Estimates, from a fitted model

# ML-estimated volume per atom [Å³]; ML-estimated thermal conductivity [W/(cm K)]
KNd2Ag3Te5 = 30, 0.0061
Rb₃NdSi₂O₇ = 17.0, 0.0124
K₂AlGd₂PO₈ = 13.8, 0.0163
O₇Re₂Dy₂ (space group Fd3̄m) = 12.2, 0.0348
ErCoSb = 19.9, 0.0231
PrFe₃B₄O₁₂ = 10.1, 0.055
Rb₂CdBr₄ = 37, 0.0068
Tl₄SiO₄ (thallium orthosilicate) = 20, 0.0110
LiSn2N3 = 12.8, 0.199
Nb₂SB₀.₀₈C₀.₉₂ = 13.8, 0.214
NaK₂O₂ (space group I4/mmm) = 18.2, 0.0219
Ba₅Ge₂Ru = 36, 0.0051
Pb₅Ag₄ClF₁₇ = 16.2, 0.00417
GeAg₆SeO₈ = 14.3, 0.0115
MoCr₂C₂ = 9.7, 0.161
Li₃VAlO₈ = 10.5, 0.0274
SrTe₈Ga₆ = 31, 0.0105
Pr₂Te₅O₁₃ = 15.4, 0.0123
YbIn₂ClO₄ = 14.9, 0.0392
SrLu₂Te₄ = 33, 0.0122
Zr₆Sc₂₃ = 24, 0.144
Bi₁.₆As₂.₄S₃ = 24, 0.0090
K₅AgGe₂Te₇ = 36, 0.00470
CaLa2Fe3Si2O12 = 12.0, 0.0294